# A fitted model's guesses (not simulated directly)

Compound, Space group, Theory, Formation energy per atom [eV/atom]
Pt₂GeBi, R-3m, ML-r2SCAN, -0.28
La2AlO4, P21/c, ML-r2SCANh, -3.47